Estimates, from a fitted model

# ML-estimated Debye temperature [kelvins]; ML-estimated Young's modulus E [GPa]; ML-estimated total thermal conductivity [W/(m K)]; ML-estimated bulk modulus [GPa]
SrCu2P2 | 337 117 17.3 80
Ta5Pd3 | 269 194 24.3 212
Y2TeSe3O12 | 302 65 1.41 48.5
MgO2Cu | 574 217 10.3 133
Nd3Mg4Pt3 | 206 68 12.7 74
LuOs3B1.88P0.12 | 341 300 10.7 281
Ag2.9Na0.1Sb | 176 53 18.4 74
ZrSnPt2 | 189 103 9.5 167
Pr3Os | 154 49.8 1.97 47.6
orthorhombic MoIr0.9Pt0.1 [Pmma] | 408 407 27.4 315
Na0.4Co0.6 | 251 44.3 23.5 38.6
DyAgO2 | 268 91 5.6 117
LuP2Pd4 | 251 129 9.6 155
NbSc4Ni | 265 65 2.11 82
triclinic InNdCo2O6 [P-1] | 436 187 3.92 169
La0.5Gd0.5Co2Ge2 | 356 169 21.3 109